Estimates for ideal, clean interfaces

## P-3m1 Ta2C(01-11) on P-3m1 AgScSe2(10-12)
surrogate r²SCAN+rVV10 results
remark: this method failed a lab check: work of separation
interface separation energy: 1.77 J m⁻²

## Fdd2 PdF4(110) on Pmc21 InGaN2(110) [wurtzite (10-10)]
surrogate r²SCAN+rVV10 results
interface separation energy: 2.22 J m⁻²

## cubic Ge (111) deposited on chalcopyrite CaGeN₂ (101)
surrogate r²SCAN+rVV10 results
interface separation energy: 1.64 J m⁻²

## Fm-3m YSb(100) on R32 Ni3S2(10-11)
surrogate r²SCAN+rVV10 results
interface separation energy: 1.15 J m⁻²

## antiperovskite Ti₃AlC (100) deposited on bct In (001)
surrogate r²SCAN+rVV10 results
interface separation energy: 2.07 J m⁻²

## Tl(0001) on LiAlO2(100) (γ-LiAlO2 structure)
surrogate r²SCAN+rVV10 results
remark: this method failed a lab check: a work of adhesion's change between two substrates
work of interfacial separation per unit area: 0.37 J m⁻²

## cubic YP (100) deposited on rhombohedral perovskite PrAlO₃ (011̄2)
surrogate r²SCAN+rVV10 results
remark: this method failed a lab check: work of separation
interface separation energy: 0.87 J m⁻²

## hexagonal TaSi₂ (0001) deposited on cubic Co₂MnSi (111)
surrogate r²SCAN+rVV10 results
interface separation energy: 4.54 J m⁻²

## tetragonal NbP (001) deposited on orthorhombic PtSi (011)
surrogate r²SCAN+rVV10 results
interface separation energy: 3.57 J m⁻²

## hexagonal Hf₅Al₃N (101̄0) deposited on cubic KZnF₃ (110)
surrogate r²SCAN+rVV10 results
remark: this method failed a lab check: work of separation
interface separation energy: 1.51 J m⁻²

## orthorhombic AuSn₄ (010) deposited on orthorhombic CuTe (001)
surrogate r²SCAN+rVV10 results
interface separation energy: 0.37 J m⁻²

## orthorhombic ScSi (001) deposited on cubic La (100)
surrogate r²SCAN+rVV10 results
interface separation energy: 2.12 J m⁻²